# A fitted model's guesses for known or invented materials

formula  space group  functional  E<sub>form</sub> [eV/atom]
CsMnZnH<sub>6</sub>  P312  ML-DFT (r2SCAN)  -0.08
Zr<sub>12</sub>Zn<sub>5</sub>Ge<sub>3</sub>Pt<sub>9</sub>Au  Pmm2  ML-DFT (r2SCAN)  -0.94
NaH<sub>5</sub>P<sub>2</sub>O<sub>6</sub>  Cc  ML-DFT (r2SCAN)  -1.56
Mg6Zn5PtRhAu  P4mm  ML-DFT (r2SCAN)  -0.39
NaV5Br12  P1  ML-r2SCAN+rVV10  -1.27
Ni2Ti3O8  P63mc  ML-r2SCANh  -2.67
Pd<sub>2</sub>InAs  P2<sub>1</sub>/c  ML-DFT (r2SCAN)  -0.46
ordered Zr<sub>0.875</sub>Ti<sub>0.125</sub>  Fm-3m  ML-DFT (r2SCAN)  0.10
HfTaTiMnB<sub>8</sub>  P4/nmm  ML-DFT (r2SCAN)  -0.78
Ba<sub>3</sub>In<sub>4</sub>Ni<sub>3</sub>Ge<sub>4</sub>  Immm  ML-DFT (r2SCAN)  -0.43
AgAu<sub>14</sub>Ge  R3m  ML-DFT (r2SCAN)  0.05
K<sub>2</sub>Ba<sub>10</sub>Si<sub>4</sub>O<sub>19</sub>  P4/m  ML-DFT (r2SCAN)  -3.03
Cs<sub>2</sub>PtGe<sub>3</sub>  P-62m  ML-r2SCAN+rVV10  -0.29
Mg<sub>8</sub>(TeO<sub>4</sub>)(SeO<sub>4</sub>)<sub>7</sub>  Cmm2  ML-r2SCAN0  -1.60
Rh2ScSn4  R-3m  ML-DFT (r2SCAN)  -0.54
Sr<sub>3</sub>InGa<sub>4</sub>Ag<sub>5</sub>  P-6m2  ML-DFT (r2SCAN)  -0.32
Y8Zn3CoSi8O28  P-4  ML-r2SCAN+U  -3.19
La<sub>8</sub>AuAl<sub>2</sub>  C2/m  ML-DFT (r2SCAN)  -0.31
Na5Fe6O12  P-1  ML-r2SCAN+U  -1.72
NaMn<sub>5</sub>Ir<sub>10</sub>  P-1  ML-r2SCAN+rVV10  -0.20
LiBeB<sub>15</sub>C<sub>3</sub>N<sub>12</sub>  R-3  ML-DFT (r2SCAN)  -1.04
Ca<sub>3</sub>Ti<sub>17</sub>C<sub>8</sub>N<sub>8</sub>  R3  ML-DFT (r2SCAN)  -1.30
LiC<sub>6</sub>  Cmmm  ML-DFT (r2SCAN)  0.01
Y<sub>2</sub>IrPd<sub>3</sub>Ge<sub>4</sub>  P-4m2  ML-DFT (r2SCAN)  -0.80